Surrogate-model predictions

hexagonal V2AlC (0001) on trigonal GeO2 (10-11) / estimated r2SCAN+rVV10 (remark: this method failed a lab check: work of separation) / work per unit area to separate the interface into two free surfaces 3.04 J/m^2